- β-(Al₀.₆₂₅Ga₀.₃₇₅)₂O₃/β-(Al₀.₃₇₅Ga₀.₆₂₅)₂O₃ heterojunction on a (001) β-In₀.₅Ga₁.₅O₃ substrate: an ML model of a dielectric-dependent hybrid + SOC (remark: this method failed a lab check) hole barrier from the first layer into the second -0.1 eV